Provenance: each value below was estimated by a machine-learned model emulating the named method, and none was calculated or measured. Some random noise has been added.

Question: For the PdSi (MnP type)/Si(110) interface with Se substituting for Si (remark: an idealized interface), what is the segregation energy (energy change on moving the dopant from inside the semiconductor to its most stable interface site) in estimated r2SCAN? Answer: about -2.38 eV.
Here the energy of segregation (dopant at the optimal interface site minus dopant in the semiconductor) for Gd3Si5 on Ge(110) with an interstitial Li atom at the interface (remark: an idealized interface) is given by estimated r2SCAN as about -0.9 eV.
Turning to a defect pair in Cu2O with the Au_i defect next to F substituting for O, the estimated HSE06 binding energy (cost of moving the two defects far apart, all species neutral) amounts to 3.2 eV.
Checked the estimated HSE06 pair binding strength (energy by which the neutral pair lies below its separate neutral constituents) for monolayer WSe2 with one P atom in place of a host W atom sitting right next to Pt substituting for W and got 1.4 eV.
Entry for the Hf interstitial placed at the Zn-on-Si(110) interface (remark: an idealized interface): estimated r2SCAN interfacial dopant segregation energy = -2.65 eV.
The short answer is that the estimated HSE06 full dissociation energy (cost of separating the cluster into a vacancy and individual dopants, all neutral) for a single ZnCV defect in silicon is about 2.3 eV.
